Estimated by a model fitted to DFT

LaS(100)/BaNb₄O₆(001) junction by ML-estimated r²SCAN+rVV10 => ideal work of separation (W_sep) 2.29 J m⁻²